Estimated by a model fitted to DFT

estimated r2SCAN+rVV10 run on SrHg(100) (Pm-3m)/Si3N4(10-10) (P6_3/m) (remark: this method failed a lab check: work of separation) finished: ideal work of separation = 2.54 J m-2
estimated r2SCAN+rVV10 run on LiPd(10-10) (P-6m2)/CaGe2O5(100) (P-1) (remark: this method failed a lab check: work of separation) finished: ideal work of separation = 0.95 J m-2
estimated r2SCAN+rVV10 run on Ta2O5(110) (C2/c)/CaGe2O5(100) (P-1) finished: ideal work of separation = 1.43 J m-2
estimated r2SCAN+rVV10 run on Be(10-10) (P6_3/mmc)/PtF4(110) (Fdd2) (remark: this method failed a lab check: work of separation) finished: ideal work of separation = 4.03 J m-2
estimated r2SCAN+rVV10 run on BaSiO3(001) (P2_12_12_1)/Ag2ZnSiO4(010) (Pc) finished: ideal work of separation = 1.13 J m-2
estimated r2SCAN+rVV10 run on AgMg(110) on top of baddeleyite-type ZrO2(−111) (remark: this method failed a lab check: a work of adhesion's change between two substrates) finished: ideal work of separation = 0.82 J m-2
estimated r2SCAN+rVV10 run on Sr(111) on top of RuSi(110) (remark: this method has passed no lab check, and failed one on pairs that react) finished: ideal work of separation = 1.92 J m-2
estimated r2SCAN+rVV10 run on LaCd(100) (Pm-3m)/Nb(111) (Im-3m) finished: ideal work of separation = 2.74 J m-2